Machine-learning estimates, not calculations

[surrogate r2SCAN+rVV10] orthorhombic diniobium carbide (201) on top of rhombohedral trinickel diselenide (10-11): interface separation energy = 2.81 J m⁻²
[surrogate r2SCAN+rVV10] tetragonal NbPd3(112) on top of tetragonal copper indium diselenide (101) (remark: this method failed a lab check: work of separation): interface separation energy = 1.87 J m⁻²